Calculated results with some random noise added

- 2H-WS2 (P63/mmc), Cl on S's site next to a vacancy of S: approximate hybrid DFT (HSE06) binding energy (positive if they attract) (Cl_S(+1) + v_S(0) → Cl_S–v_S(+1)) -0.26 eV
- monoclinic HfO₂, scandium-scandium pair (ScHf–ScHf): approximate hybrid DFT (HSE06) binding energy (positive if they attract) (Sc_Hf(-1) + Sc_Hf(-1) → Sc_Hf–Sc_Hf(-2)) -0.2 eV
- h-BN, hydrogen-oxygen pair (Hᵢ–O_N): approximate hybrid DFT (HSE06) binding energy (positive if they attract) (O_N(+1) + H_i(-1) → O_N–H_i(0)) 2.38 eV
- CdTe (F4̄3m, no. 216), Brᵢ diffusion, zinc-blende, 1+ charge state: approximate DFT (r2SCAN) migration barrier (in all three dimensions) 0.89 eV
- HfZrO4 (Pc), La on Hf's site next to interstitial H, an ordered alloy: approximate hybrid DFT (HSE06) binding energy (positive if they attract) (Fermi level at mid-gap) 0.37 eV
- α-quartz SiO2 (P3221), F on O's site next to a vacancy of Si: approximate hybrid DFT (HSE06) binding energy (positive if they attract) (F_O(+1) + v_Si(0) → F_O–v_Si(+1)) 3.16 eV
- 4H-SiC (P6₃mc, no. 186), fluorine-scandium pair (Fᵢ–Sc_Si): approximate hybrid DFT (HSE06) transition level above valence band (+1/0) -0.14 eV
- beta-Ga2O3 (C2/m), Ge on Ga's site next to N on O's site: approximate hybrid DFT (HSE06) transition level above valence band (+1/0) 2.15 eV
- hexagonal GaN, fluorine-oxygen pair (Fᵢ–O_N): approximate hybrid DFT (HSE06) (remark: F_i can rearrange into a lower defect) binding energy (positive if they attract) (between neutral defects) 3.22 eV
- TaLiO₃ (R3c, no. 161), Niᵢ diffusion, rhombohedral, 2+ charge state, unpaired electrons: 2: approximate DFT (r2SCAN) migration barrier (within the (0 0 1) plane) 1.88 eV
- zinc-blende GaAs (F-43m), Mg on Ga's site next to Si on Ga's site: approximate hybrid DFT (HSE06) binding energy (positive if they attract) (Fermi level at mid-gap) 0.24 eV
- CaF₂ (Fm3̄m, no. 225), yttrium-lanthanum pair (YCa–LaCa): approximate hybrid DFT (HSE06) binding energy (positive if they attract) (La_Ca(+1) + Y_Ca(+1) → La_Ca–Y_Ca(+2)) -0.64 eV
- α-Al₂O₃ (R3̄c, no. 167), fluorine-fluorine pair (FO–FO): approximate hybrid DFT (HSE06) transition level above valence band (+2/0) 6.41 eV
- bixbyite Y₂O₃, silicon-nitrogen pair (SiY–NO): approximate hybrid DFT (HSE06) transition level below conduction band (+3/+2) 3.57 eV
- zircon-type HfSiO₄, titanium-fluorine pair (TiHf–FO): approximate hybrid DFT (HSE06) binding energy (positive if they attract) (between neutral defects) 3.52 eV
- Ti (P63/mmc), Ge migration by the vacancy mechanism, hcp, on Ti's site, paired with a vacancy of Ti: approximate DFT (r2SCAN) migration barrier (within the (0 0 1) plane) 1.1 eV
- monoclinic ZrO₂ (P2₁/c, no. 14), strontium-carbon pair (SrZr–CO): approximate hybrid DFT (HSE06) (remark: C_O–Sr_Zr(+4) is lower with its parts further apart; the host may rearrange around C_O–Sr_Zr(+4); C_O–Sr_Zr(+4) may not be converged) transition level above valence band (+4/+2) 2.83 eV
- wurtzite BeO (P63mc), F on O's site next to a vacancy of Be: approximate hybrid DFT (HSE06) transition level above valence band (+2/+1) -0.1 eV
- ZrSiO₄ (I4₁/amd, no. 141), Tiᵢ diffusion, zircon-type, 4+ charge state: approximate hybrid DFT (HSE06) (remark: In r2SCAN a form with the displaced host atom further from the guest, or the host further rearranged, lies up to 0.6 eV below the lowest compact form) migration barrier (along [0 0 1]) 0.33 eV
- TiO₂ (P4₂/mnm, no. 136), Hᵢ diffusion, rutile, 1+ charge state: approximate DFT (r2SCAN) (remark: The test that the top is a first-order saddle didn't settle) migration barrier (along [0 0 1]) 0.47 eV
- wurtzite AlN (P6₃mc, no. 186), nitrogen–aluminum divacancy (VN–VAl): approximate hybrid DFT (HSE06) (remark: v_Al can rearrange into a lower defect) binding energy (positive if they attract) (between neutral defects) 5.02 eV
- ordered In₀.₅Ga₀.₅As (P4̄m2, no. 115), Ruᵢ diffusion, ordered zinc-blende, 2+ charge state: approximate DFT (r2SCAN) (remark: At the highest saddle the closed shell isn't the lowest electronic state; If the spin changes on the way, to 2 unpaired electrons, the barrier in r2SCAN could be as low as 0.74 eV; If the spin changes on the way, to 2 unpaired electrons, the barrier in HSE06 could be as low as 0.81 eV) migration barrier (within the (0 0 1) plane) 1.33 eV
- rutile SnO₂, indium-aluminum pair (InSn–AlSn): approximate hybrid DFT (HSE06) binding energy (positive if they attract) (Al_Sn(0) + In_Sn(-1) → Al_Sn–In_Sn(-1)) 0.25 eV
- zinc-blende InP, magnesium-cadmium pair (MgIn–CdIn): approximate hybrid DFT (HSE06) (remark: the host may rearrange around Cd_In–Mg_In(0)) transition level above valence band (0/-1) 0.03 eV
- BAs (F4̄3m, no. 216), arsenic-vacancy-assisted migration of arsenic-site phosphorus, zinc-blende, 1- charge state, unpaired electrons: 2: approximate DFT (r2SCAN) (remark: In r2SCAN the search met a form with two or more host atoms on other elements' sites, 4.1 eV under the path's top) migration barrier (in all three dimensions) 6.56 eV
- rhombohedral perovskite AlLaO₃, nitrogen-magnesium pair (NO–MgAl): approximate hybrid DFT (HSE06) transition level above valence band (+4/+3) 0.19 eV
- La2O3 (P-3m1), Ta migration by the interstitial mechanism, hexagonal, charge +5: approximate DFT (r2SCAN) migration barrier (within the (0 0 1) plane) 2.08 eV
- Cu₂O (Pn3̄m, no. 224), Siᵢ diffusion, cuprite, neutral charge state: approximate DFT (r2SCAN) (remark: The search reached its limit of time before it had tried every likely hop, so a lower path is likelier than usual; The lowest form's or the saddle's largest moves, in the smaller cell and then in HSE06, add up to over 0.8 Å, so HSE06's value is less sure) migration barrier (in all three dimensions) 2.25 eV
- 2H-WSe2 (P63/mmc), O on Se's site next to Re on W's site: approximate hybrid DFT (HSE06) (remark: the donor level of Re_W is probably too deep) binding energy (positive if they attract) (O_Se(0) + Re_W(+1) → O_Se–Re_W(+1)) -0.27 eV
- Si-I, antimony-phosphorus pair (SbSi–PSi): approximate hybrid DFT (HSE06) binding energy (positive if they attract) (between neutral defects) 0.66 eV
- beta-Si₃N₄, titanium-aluminum pair (TiSi–AlSi): approximate hybrid DFT (HSE06) transition level above valence band (-1/-2) 4.16 eV
- ZnGaInO₄ (P2/m, no. 10), aluminum-aluminum pair (AlGa–AlGa), alloy in an ordered configuration: approximate hybrid DFT (HSE06) binding energy (positive if they attract) (between neutral defects) -0.2 eV